Crystal, Space group, System, Theory, Remark, ε(0/−) − Ev [eV]
ordered SiTe1.5S0.5, Pmma, vacant S site (VS), ML-DD-RSH-CAM, further charges may be stable, 1.5
LuCuZnSe3, R3m, Se on Cu's site, ML-DD-RSH-CAM, further charges may be stable, 1.1
BaHfP2O8, C2/m, K-for-Ba substitution (KBa), ML-r2SCAN with HSE06 band edges, further charges may be stable, 1.5
NaZnPO4, P21/c, Li on Zn's site, ML-r2SCAN with HSE06 band edges, further charges may be stable, 1.9
SbAsSe4, P-1, B on Se's site, ML-r2SCAN+rVV10 with HSE06 band edges, further charges may be stable, 0.8
K2LiInAs2 (potassium lithium indium arsenide), Cmce, vacant As site (VAs), ML-DD-RSH-CAM, further charges may be stable, 1.6
BaMgCO3F2, P6_3/m, antisite O on the F sublattice (OF), ML-r2SCAN with HSE06 band edges, further charges may be stable, 3.2
double perovskite YSr2SbO6, -, Mn-for-Sb substitution (MnSb), ML-r2SCAN with HSE06 band edges, further charges may be stable, 1.3
Tb2Cu2C2SeS6, P21/c, Sb on Se's site, ML-r2SCAN with HSE06 band edges, further charges may be stable; 4f levels left out, 1.1
K4La3PuO8, R-3m, K on La's site, ML-DD-RSH-CAM, further charges may be stable, 1.4
Ca2BiO6As, Cmc2_1, N-for-O substitution (NO), ML-r2SCAN with HSE06 band edges, further charges may be stable, 1.7
germanium(IV) nitride, P6_3/m, vacant N site (VN), ML-r2SCAN with HSE06 band edges, further charges may be stable, 2.5
CaLaAgTe3 (calcium lanthanum silver telluride), P2_1/m, Mg-for-La substitution (MgLa), ML-r2SCAN+rVV10 with HSE06 band edges, further charges may be stable, 0.1
PaAsS4, C2, F on S's site, ML-HSE06, further charges may be stable, 1.6
Sr3Ti2O7 (strontium titanium oxide), I4/mmm, Al-for-Ti substitution (AlTi), ML-r2SCAN with HSE06 band edges, further charges may be stable, 0.7
Ag2InGaSe4 (silver indium gallium selenide), I-4, vacant Ag site (VAg), ML-DD-RSH-CAM, further charges may be stable, 0.0
BaZr2F10, C2/c, F vacancy, ML-DD-RSH-CAM, further charges may be stable, 9.3
Sr2GaNbO6 (strontium gallium niobium oxide), I4/m, W-for-Nb substitution (WNb), ML-r2SCAN with HSE06 band edges, further charges may be stable, 4.4
Ca5Ga2Sb6 (calcium gallium antimonide), Pbam, C-for-Sb substitution (CSb), ML-HSE06, further charges may be stable, 0.0
MgZn2Se3 (magnesium zinc selenide), Imm2, vacant Se site (VSe), ML-DD-RSH-CAM, further charges may be stable, 3.2
barium magnesium niobium oxide, P-3m1, N-for-O substitution (NO), ML-HSE06, further charges may be stable, 1.7
silicon(IV) sulfide, Ibam, Cu-for-Si substitution (CuSi), ML-r2SCAN+rVV10 with HSE06 band edges, further charges may be stable, 1.4
Sn3As2Se6, R-3m, vacant As site (VAs), ML-HSE06, further charges may be stable, 0.0
stannous monofluorophosphate, P2_1/c, Cu-for-Sn substitution (CuSn), ML-HSE06, further charges may be stable, 1.8
Si2MoS6, P-6m2, Al-for-Si substitution (AlSi), ML-r2SCAN+rVV10 with HSE06 band edges, further charges may be stable, 0.5
BaGeF6, R-3m, Bi on Ge's site, ML-r2SCAN with HSE06 band edges, further charges may be stable, 4.1
La2MoO6 (lanthanum molybdenum oxide), I4_1/acd, H interstitial defect (H_{i}), ML-DD-RSH-CAM, further charges may be stable, 4.6
aluminium oxide, R-3c, Mg-for-Al substitution (MgAl), ML-HSE06, further charges may be stable, 0.7
magnesium methanide, Fm-3m, B-for-C substitution (BC), ML-HSE06, further charges may be stable, 0.6
Sr2VN3 (strontium vanadium nitride), Cmce, N interstitial (N_{i}), ML-r2SCAN with HSE06 band edges, further charges may be stable, 1.7
yttrium orthotantalate, C2/c, vanadium-for-Ta substitution, ML-HSE06, further charges may be stable, 3.0
Mg4As6N12S, I-43m, S interstitial (S_{i}), ML-DD-RSH-CAM, further charges may be stable, 4.6